Crystal; Space group; System; Method; Remark; Result
orthorhombic MgLiKCl4; #74; (101) facet; ML-r2SCAN; -; surface energy per unit area 0.23 J/m2
GaN/In0.1875Al0.5Ga0.3125N on In0.25Al0.75N(0001); -; -; ML-HSE06 + spin-orbit coupling; this method failed a lab check; conduction band lineup (In0.1875Al0.5Ga0.3125N measured from GaN) 0.06 eV
Si3Ge(112) [P-4m2] [diamond structure (110)]/AlSb(110) [F-43m] interface, coincidence cell 2; -; -; ML-r²SCAN+rVV10; this method failed a lab check; work of separation per unit area 1.49 J/m2
AgCdGaTe3; Cc; -; ML-r2SCAN; -; high-frequency dielectric constant 9.4
SnS2 monolayer/Pb(100); -; -; ML-r²SCAN+rVV10 with HSE06 band edges; this method failed a lab check; electron Schottky barrier 0.18 eV
orthorhombic Ti2CdO5; #63; -; ML-r²SCAN and r²SCAN+rVV10; -; high-frequency dielectric constant 4.74
amorphous TiO2-GeO2-HfO2-La2O3 (molar ratio 42.7:27.1:26:4.2); -; -; ML-r²SCAN+rVV10; a learned potential made the glass; density ρ 5.62 g/cm^3
ScSb/InAs(001) Schottky contact; -; -; ML-r2SCAN; -; interface energy per unit area 0.03 J/m2
TeO2; Pbca; neutral O vacancy, O-rich; ML-r2SCAN; -; formation energy 2.74 eV
tetragonal MgSb2; #96; (101) facet, from the bulk band edges; ML-r2SCAN; -; valence band maximum below the vacuum level 4.97 eV
ZrS3 monolayer/Ru(10-10); -; -; ML-r²SCAN+rVV10 with HSE06 band edges; this method failed a lab check; electron Schottky barrier 0.17 eV
In0.1875Al0.125Ga0.6875As/ZnSe0.875Te0.125 interface, strained to GaAs (110); -; -; ML-HSE06 + spin-orbit coupling; this method failed a lab check; valence band lineup (In0.1875Al0.125Ga0.6875As measured from ZnSe0.875Te0.125) 0.73 eV
amorphous Si0.62Al0.38O1.23N0.39; -; -; ML-r2SCAN; a learned potential made the glass; predicted band gap including tail states 3.76 eV
ZnGeSb2; I-42d; (110) surface; ML-RPBE; -; Ead of H using RPBE 0.14 eV
amorphous Ge44Te41As15; -; -; ML-r²SCAN+rVV10; a learned potential made the glass; density ρ 5.38 g/cm^3
Ba4Sr2Zn3Se9; R3; (0001) surface; ML-r2SCAN; -; valence band maximum below the vacuum level 4.55 eV
Ag on AlGaAs2(001); -; -; ML-r2SCAN; -; interface energy per unit area 0.93 J/m2
a-SiO2/a-HfO2 interface with B–Sn oxide interlayer (cation ratio 50:50); -; -; ML-r2SCAN; "a learned potential made the glass; this method failed a lab check; the HfO2 is largely crystalline"; gate threshold voltage shift -0.084 V
orthorhombic Ga3Y9Sr4Ge13; #25; -; ML-r²SCAN+rVV10; -; E_form -0.84 eV atom⁻¹
cotunnite strontium difluoride; -; -; ML-r2SCAN; -; static dielectric constant ε0 8.9
Al2SnS4; P43212; -; ML-r²SCAN+rVV10; -; hole effective mass 1.34 mₑ
triclinic LaNa3Sb2Se3S3; #2; -; ML-r2SCAN; -; static dielectric constant ε0 21.5
orthorhombic TaWAs; #29; (110) facet; ML-r2SCAN; -; surface energy per unit area 1.65 J/m2
Mg4Co7Ge; P-3m1; (0001) surface; ML-r2SCAN; -; work function φ 3.70 eV
Mg2Y/GaAs(001) Schottky contact; -; -; ML-r²SCAN with HSE06 band edges; this method failed a lab check; electron Schottky barrier 0.29 eV
amorphous Se51In32Ge17; -; -; ML-r2SCAN; a learned potential made the glass; εs 23.1
Sr2Pt4Sb3; Cmce; -; ML-r2SCAN; -; E_form -0.82 eV atom⁻¹
Cr(110)/rock salt-type KBr(001); -; -; ML-r²SCAN+rVV10 with HSE06 band edges; -; electron Schottky barrier 1.41 eV
monoclinic NbAlNiO5; #15; F replacing O, in the growth that favours it most; ML-r²SCAN with HSE06 band edges; further charges may be stable; defect formation enthalpy with the Fermi energy at midgap -0.44 eV
tetragonal Ag3SbGa2Se6; #82; -; ML-r²SCAN and r²SCAN+rVV10; -; high-frequency dielectric constant 9.6
BaCeMn2O5; P4/mmm; Mn and Ce on each other's sites, charge: 0; ML-r²SCAN+U; -; total energy change on exchanging the positions of two nearby atoms 2.44 eV
tetragonal RuZnO4; #82; -; ML-r2SCAN; -; high-frequency dielectric constant 3.58